Surrogate-model predictions

YbHg(110) grown on TiAl3(001) | ML-r2SCAN+rVV10 | work of separation W_sep 2.34 J/m2